Approximate values: calculated results with some random noise added.

The approximate HSE06 hybrid DFT value of the (2−/3−) thermodynamic transition level above the valence band edge for the Ba–Nb complex (BaHf–NbHf) in baddeleyite-type hafnium oxide is 5.10 eV.
Here the (+/0) thermodynamic transition level above the valence band edge for Ta on Hf's site next to Zr on Hf's site in monoclinic HfO2 (P21/c) is given by approximate r2SCAN meta-GGA as 3.70 eV.
Next is the C–Ca complex (CO–CaHf) in monoclinic hafnium oxide, where approximate HSE06 hybrid DFT puts the (3−/4−) thermodynamic transition level above the valence band edge at 3.88 eV.
Density functional theory with approximate HSE06 hybrid DFT puts the (5+/4+) thermodynamic transition level above the valence band edge for the N–Si complex (NO–SiY) in cubic yttrium oxide (Ia-3) (remark: N_O–Si_Y(+5) has rearranged away from the named sites; N_O–Si_Y(+5) may not be converged) at about 0.79 eV.
Based on approximate r2SCAN meta-GGA, the (2+/+) thermodynamic transition level above the valence band edge for the Mg–Li complex (Mg_{Si}–Li_{i}) in α-quartz silica (P3_221) (remark: the host may rearrange around Mg_Si–Li_i(+2)) is estimated at -0.88 eV.
With approximate PBE0, the (4+/2+) thermodynamic transition level above the valence band edge for the Cl–Sc complex (ClO–ScZr) in monoclinic zirconia (P2_1/c) (remark: the host may rearrange around Cl_O–Sc_Zr(+4)) is 1.00 eV.
Using approximate PBE0, we find that the (−/2−) thermodynamic transition level above the valence band edge for the Ca–N complex (CaGa–NO) in β-gallium oxide is about 3.35 eV.
Applied to the Ta–H complex (Ta_{Hf}–H_{i}) in ferroelectric orthorhombic hafnium oxide, approximate HSE06 hybrid DFT gives the (2−/3−) thermodynamic transition level above the valence band edge as 5.14 eV.
If you need the (+/0) thermodynamic transition level above the valence band edge for the Ge–Sr complex (GeZr–SrZr) in m-zirconia (remark: the host may rearrange around Ge_Zr–Sr_Zr(+1); a lower state of Ge_Zr–Sr_Zr(+1) may be missing; the host may rearrange around Ge_Zr–Sr_Zr(0)), approximate HSE06 hybrid DFT gives 0.8 eV.
We consider the B–F complex (B_{Ga}–F_{i}) in wurtzite gallium nitride (P6_3mc) (remark: B_Ga–F_i can rearrange into a lower defect), for which the approximate HSE06 hybrid DFT (0/−) thermodynamic transition level above the valence band edge is 1.93 eV.
For the B–C complex (BN–CN) in h-boron nitride, the approximate HSE06 hybrid DFT (0/−) thermodynamic transition level above the valence band edge is 2.48 eV.
For the Si–vacancy complex (SiN–VN) in β-silicon nitride, the approximate HSE06 hybrid DFT (2+/+) thermodynamic transition level above the valence band edge is 1.9 eV.
If you need the (0/−) thermodynamic transition level above the valence band edge for the Mg–Y complex (MgHf–YHf) in ordered Hf0.5Zr0.5O2 (Pc, chemically ordered alloy) (remark: Mg_Hf–Y_Hf can rearrange into a lower defect), approximate r2SCAN meta-GGA gives about 0.42 eV.
With the approximate HSE06 hybrid DFT functional, the (+/0) thermodynamic transition level above the valence band edge for a substitutional Al impurity at the Ti site (AlTi) in anatase titanium dioxide (remark: the host may rearrange around Al_Ti(+1)) works out to about 0.6 eV.
Here the (+/0) thermodynamic transition level above the valence band edge for the N–H complex (N_{C}–H_{i}) in diamond (carbon) is given by approximate r2SCAN meta-GGA as about 0.00 eV.
Question: For the Al–N complex (AlHf–NO) in ordered Hf0.5Zr0.5O2 (Pc, chemically ordered alloy) (remark: Al_Hf–N_O(+4) has rearranged away from the named sites), what is the (4+/3+) thermodynamic transition level above the valence band edge in approximate HSE06 hybrid DFT? Answer: about 1.4 eV.
Our approximate HSE06 hybrid DFT estimate of the (2−/3−) thermodynamic transition level above the valence band edge for the Al–vacancy complex (AlSi–VN) in beta-silicon nitride (remark: at or just beyond a band edge in HSE06) is 6.3 eV.
